ML-r²SCAN+rVV10 gives In36Ge58B6 glass (remark: a learned potential made the glass) a Young's modulus (Y) of 62 GPa.
ML-r²SCAN+rVV10 gives Si46B47N7 glass (2.576 g/cm3) (remark: a learned potential made the glass) a Young's modulus (Y) of 187 GPa.
ML-r²SCAN+rVV10 gives 41.4Nb2O5-39.1MgO-9Ga2O3-10.5WO3 glass (mol%) (remark: a learned potential made the glass) a Young's modulus (Y) of 78 GPa.
ML-r²SCAN+rVV10 gives Ge43Sb4Te46S7 glass (remark: a learned potential made the glass) a Young's modulus (Y) of 28 GPa.